Ga₂AlTi₃ (P4/mmm), (001) surface; ML-RPBE; adsorption energy of S by RPBE: -2.86 eV
Fm-3m CaSe(100) on F-43m InP(110); ML-r2SCAN+rVV10 with HSE06 band edges; valence offset (film less substrate): -0.43 eV
a-S-Ge-Te-Se (25 at.% Ge, 15 at.% Te and 5 at.% Se, balance S); ML-r2SCAN with HSE06's shift (remark: a learned potential made the glass; this method failed a lab check); estimated Tauc gap: 1.63 eV
Pb2SnS3 (Imm2); ML-r2SCAN+rVV10; hole mass: 0.150 m_e
Be₆SiC₄ (R3m), (C_Si + Si_C) defect complex, charge: 0; ML-r²SCAN; energy to exchange two nearby atoms: 6.83 eV
YSc3Mg3 (P63/m); ML-r²SCAN; shear modulus: 24.1 GPa
MgTe₂ (Pa-3); ML-r²SCAN; electronic permittivity: 8.6
Cd₅NpRb₂Se₄S₄ (C2/m); ML-r²SCAN; hole mass: 2.59 m_e
BaVSe4 (Cm); ML-r²SCAN; mean lattice thermal conductivity with one isotope of each element at 300 K by the Boltzmann equation in r2SCAN: 0.77 W/(m K)
GaAg₃ (Pm-3m), (Ag_Ga + Ga_Ag) defect complex, charge: 0; ML-r²SCAN; energy to exchange two nearby atoms: 0.02 eV
CuSrF₄ (Cmc2₁), (100) surface, from the bulk band edges; ML-HSE06; ionization potential: 7.60 eV
FeSrOS (P2₁/m), temp. 300 K; ML-r2SCAN+U; isotopically pure lattice thermal conductivity: 5.3 W/(m K)